Machine-learning estimates for materials that may not exist.

- Ba6Fe11O30RuY2 in #146: ML-r²SCAN modulus of rigidity 67 GPa
- Cu2Fe2GeSiTa in #2: ML-r²SCAN modulus of rigidity 71 GPa